Predictions of a model fitted to DFT for known or invented materials:

ML-r2SCAN run on orthorhombic SrBi4O7 (Pmn2_1, orthorhombic) finished: largest longitudinal e = 1.5 C/m²
ML-r²SCAN+U run on monoclinic Ni2S3O8 (C2/c, monoclinic), for T = 300 K finished: frequency below which heat is carried (90%) = 171 cm-1